Properties predicted by machine learning for real and hypothetical materials (not first-principles results)

With ML-r2SCAN+rVV10 with HSE06 band edges, we obtain for a PtAl (110)/B4C (010) Schottky contact (remark: this method failed a lab check) an electron barrier of 2.40 eV. Calculations on amorphous 28.6Na2O–21.8Al2O3–36.1SiO2–13.5HfO2 (mol%) with ML-r2SCAN+rVV10 (remark: a learned potential made the glass) yield a Young's modulus of 71 GPa. With ML-r2SCAN+rVV10, we obtain for Si12H10BrN3O2S (#2) a mean electron effective mass of 2.55 electron masses. Calculations on erbium incorporated on the lead sublattice in Pb2Na2CsBr7 (#139) (in the growth environment that most promotes this defect) with ML-r2SCAN+rVV10 with HSE06 band edges (remark: further charges may be stable) yield a formation energy with Fermi level in mid gap of 0.30 eV. With ML-r2SCAN with HSE06's shift, we obtain for amorphous 70.1WO3–26.8TiO2–3.1Ta2O5 (mol%) (remark: a learned potential made the glass; this method failed a lab check) an estimated Tauc gap of 4.03 eV. Calculations on PdSrAs2 (#164) with ML-r2SCAN meta-GGA yield an estimated band gap of 0.00 eV. Calculations on GaIr3La3 (#63) with ML-r2SCAN meta-GGA yield a shear modulus of 20.0 GPa. Calculations on LuGd7O12 (#24) with ML-HSE06 hybrid DFT yield an electronic permittivity of 3.71. With ML-r2SCAN with HSE06 band edges, we obtain for GaN (0001) with an Yb3Si5 overlayer (remark: this method failed a lab check) an electron barrier of 0.91 eV. With ML-r2SCAN meta-GGA, we obtain for the Ti–Fe exchange defect in Ti8Fe5 (#217) (charge: 0) an energy to exchange two nearby atoms of 0.48 eV. Calculations on BiMgLuO (#129) (temperature: 300) with ML-r2SCAN meta-GGA yield a mean lattice thermal conductivity with one isotope of each element at 300 K by the Boltzmann equation in r2SCAN of 2.69 W/(m K). With ML-r2SCAN+rVV10, we obtain for TiMoSe4 (2L) (remark: this method failed a lab check) a work of separation of 0.350 J/m². With ML-r2SCAN meta-GGA, we obtain for Mo4TiCu2N8 (#10) a shear modulus of 109 GPa. Calculations on the (100) facet of Ti6B2O (#225) with ML-r2SCAN meta-GGA yield a work function of 3.75 eV. Calculations on Cd3Na6Si3Te8Se4 (#31) with ML-r2SCAN meta-GGA yield a mean electron effective mass of 0.46 electron masses. With ML-r2SCAN with HSE06's shift, we obtain for amorphous Ge33Se60Te7 (remark: a learned potential made the glass; this method failed a lab check) an estimated Tauc gap of 1.36 eV.